Surrogate-model predictions:

When Im-3m Ta(110) on P4mm BaTiO3(110), fit 2 is calculated with ML-r2SCAN+rVV10, the minimum distance across the interface d_min is 2.03 angstrom.